Machine-learning estimates, not calculations

Calculations on a complex of an interstitial lithium atom and an interstitial vanadium atom in zinc-blende gallium arsenide with ML-estimated hybrid DFT (HSE06) (remark: shallow levels aren't counted) yield a (3+/2+) triple donor level below the conduction band of 1.27 eV.
Calculations on a Mo atom occupying a Ga site paired with a Sn atom occupying an In site in CuAu-I ordered InGaAs2 (P-4m2) (an ordered alloy) with ML-predicted HSE06 (remark: shallow levels aren't counted) yield a transition level above valence band (+2/+1) of 0.26 eV.
With surrogate HSE06, we obtain for Ta at a site normally held by W and the Sr_W substitutional defect on neighbouring sites in 2H-WS2 (P63/mmc) a pair binding energy at total charge -1 of 0.3 eV.
Calculations on boron replacing a titanium atom next to an indium atom occupying a titanium site in anatase TiO2 with estimated HSE06 yield a binding energy (attraction positive) for B_Ti(0) + In_Ti(+1) → B_Ti–In_Ti(+1) of 1.01 eV.